Estimates for ideal, clean interfaces

1. R-3c Zr3O(0001) on Im-3m Nb(110): ML-r²SCAN+rVV10 ideal work of separation (W_sep) 4.31 J m-2
2. interface between RuAl (110) and BaSO4 (100) (baryte structure): ML-r²SCAN+rVV10 (remark: this method failed a lab check: a work of adhesion's change between two substrates) separation work 0.59 J m-2
3. R-3 YI3(0001) on Cmc21 Ag2GeS3(010): ML-r²SCAN+rVV10 ideal work of separation (W_sep) 0.23 J m-2
4. cubic NiSi2 (110)/rhombohedral Bi3Se4 (0001) stack: ML-r²SCAN+rVV10 ideal work of separation (W_sep) 0.39 J m-2
5. P63/mmc V2AlC(0001) on Cmcm MgTi2O5(023): ML-r²SCAN+rVV10 (remark: this method failed a lab check: work of separation) ideal work of separation (W_sep) 2.46 J m-2
6. interface between TiAl (101) and BN (110) (zinc blende structure): ML-r²SCAN+rVV10 (remark: this method failed its lab check) separation work 2.31 J m-2
7. orthorhombic Nb2C (100)/hexagonal PtSn (10-11) stack: ML-r²SCAN+rVV10 ideal work of separation (W_sep) 3.44 J m-2
8. W (110) [Im-3m]/cubic CoGa (111) stack: ML-r²SCAN+rVV10 ideal work of separation (W_sep) 4.95 J m-2
9. hexagonal Mg (10-11)/cubic SrF2 (110) stack: ML-r²SCAN+rVV10 (remark: this method failed a lab check: work of separation) ideal work of separation (W_sep) 0.55 J m-2
10. trigonal CaZn2As2 (10-11)/orthorhombic YCuS2 (100) stack: ML-r²SCAN+rVV10 ideal work of separation (W_sep) 0.56 J m-2
11. Pnma Fe3C(110) on Pm-3m ZrRu(111): ML-r²SCAN+rVV10 ideal work of separation (W_sep) 4.54 J m-2
12. TiSi2 (021) [Cmcm]/tetragonal MoSi2 (001) stack: ML-r²SCAN+rVV10 ideal work of separation (W_sep) 2.51 J m-2
13. hexagonal SrPd5 (10-10)/cubic TiTc (100) stack: ML-r²SCAN+rVV10 ideal work of separation (W_sep) 4.4 J m-2
14. cubic Fe3Al (100)/orthorhombic Ba2PdF6 (100) stack: ML-r²SCAN+rVV10 (remark: this method failed a lab check: work of separation) ideal work of separation (W_sep) 1.25 J m-2
15. cubic Ag2O (110)/hexagonal GaN (10-10) stack: ML-r²SCAN+rVV10 ideal work of separation (W_sep) 1.76 J m-2
16. hexagonal CdS (0001)A/rhombohedral Ba2NF (01-12) stack: ML-r²SCAN+rVV10 ideal work of separation (W_sep) 1.01 J m-2
17. hexagonal WS2 (0001)/trigonal Ge2Sb2Te5 (0001) stack: ML-r²SCAN+rVV10 ideal work of separation (W_sep) 0.27 J m-2
18. SiO2 (001) [I-42d]/tetragonal CaO2 (001) stack: ML-r²SCAN+rVV10 ideal work of separation (W_sep) 0.95 J m-2
19. hexagonal Er (10-10)/orthorhombic ScGe2 (010) stack: ML-r²SCAN+rVV10 ideal work of separation (W_sep) 3.17 J m-2
20. rhombohedral SrCN2 (01-12)/rhombohedral CdCN2 (11-20) stack: ML-r²SCAN+rVV10 ideal work of separation (W_sep) 0.98 J m-2
21. cubic KBr (100)/trigonal CaMg2Bi2 (10-11) stack: ML-r²SCAN+rVV10 ideal work of separation (W_sep) 0.34 J m-2
22. cubic VH2 (110)/cubic DyH2 (110) stack: ML-r²SCAN+rVV10 ideal work of separation (W_sep) 1.95 J m-2
23. cubic MgAg (110)/cubic Co2MnGe (110) stack: ML-r²SCAN+rVV10 ideal work of separation (W_sep) 2.63 J m-2
24. cubic CoAl (100)/cubic FeNi3 (110) stack: ML-r²SCAN+rVV10 ideal work of separation (W_sep) 5 J m-2
25. tetragonal Zr5Te4 (110)/monoclinic HfTe3 (001) stack: ML-r²SCAN+rVV10 ideal work of separation (W_sep) 0.82 J m-2
26. hexagonal TaB2 (0001)/cubic ErMg (111) stack: ML-r²SCAN+rVV10 ideal work of separation (W_sep) 4.44 J m-2
27. tetragonal Sn (101)/cubic TbHg (110) stack: ML-r²SCAN+rVV10 ideal work of separation (W_sep) 1.72 J m-2
28. orthorhombic ZnGeN2 (010)/rhombohedral Cr2O3 (01-12) stack: ML-r²SCAN+rVV10 ideal work of separation (W_sep) 3.07 J m-2
29. rhombohedral Cs2O (0001)/cubic GaSb (111)A stack: ML-r²SCAN+rVV10 ideal work of separation (W_sep) 0.37 J m-2
30. hexagonal Zr5Al3C (10-10)/cubic NiMnSb (110) stack: ML-r²SCAN+rVV10 ideal work of separation (W_sep) 2.75 J m-2
31. cubic GaSb (110)/SiO2 (100) [I-42d] stack: ML-r²SCAN+rVV10 ideal work of separation (W_sep) 1.43 J m-2
32. tetragonal NbPd3 (112)/cubic LaRu2 (111) stack: ML-r²SCAN+rVV10 ideal work of separation (W_sep) 3.08 J m-2